Estimates, from a fitted model

Columns: ML-estimated conduction-band effective mass [m₀]; ML-estimated dielectric constant; ML-estimated linear thermal expansion coefficient [ppm/°C]; ML-estimated modulus of elasticity [GPa]; ML-estimated atomic volume Ω [Å³]
Zn0.88Hg0.12O: 0.208 10.2 4.2 100 12.48
CoSb2.99Te0.01: 0.52 31.6 10 148 23.3
InBSb₂: 0.097 16.2 6.8 83 24.8
K2ReGeI10: 1.89 7.3 32 13.0 40.7
Ba₀.₈₀₈Sr₀.₂₀₂AgSb: 0.288 20.0 17 70 30.2
TiAg₂I₆: 2.52 10.2 25 20.7 34.8
Sr3Sc2O5S: 0.69 18.7 11 135 15.95
SrFe₂Pd₂O₈: 3.52 16.2 9 151 11.74